Surrogate-model predictions for real and hypothetical materials.

When Zn4MnSe5 (space group Cm) is calculated with ML-r2SCAN, the shear modulus is 26.1 GPa. When YHf6N9 (space group R-3) is calculated with ML-r2SCAN, the shear modulus is 89 GPa. We ran ML-r2SCAN+U on BaTi4Mn2Cu6O12 (space group R3) and found that its shear modulus is 42.0 GPa. We ran ML-r2SCAN on CsNaTe (space group Pnma) and found that its shear modulus is 8.9 GPa. We ran ML-r2SCAN on Cr3Ir5 (space group Amm2) and found that its shear modulus is 165 GPa. When Sc2Nb7V4Si3Ni8 (space group P2/m) is calculated with ML-r2SCAN, the shear modulus is 89 GPa. When NiIn2SnO6 (space group R3) is calculated with ML-r2SCAN+U, the shear modulus is 74 GPa. When La3Co3Ag (space group P2221) is calculated with ML-r2SCAN, the shear modulus is 16.4 GPa. When NiTi2(HfO4)3 (space group R-3c) is calculated with ML-r2SCAN+U, the shear modulus is 88 GPa. When BiGa2O3F3 (space group P2/c) is calculated with ML-r2SCAN+rVV10, the shear modulus is 49 GPa. We ran ML-r2SCAN on Li3BC2 (space group P-3m1) and found that its shear modulus is 64 GPa. We ran ML-r2SCAN on Ir2InAl (space group P4/mmm) and found that its shear modulus is 90 GPa. When LiScNiGe (space group F-43m) is calculated with ML-r2SCAN, the shear modulus is 73 GPa. When RhNi4Sb (space group P-3m1) is calculated with ML-r2SCAN, the shear modulus is 64 GPa. We ran ML-r2SCAN on Zr3CoGa3 (space group C2/m) and found that its shear modulus is 70 GPa. When Mn7Zn (space group Fm-3m) is calculated with ML-r2SCAN, the shear modulus is 56 GPa.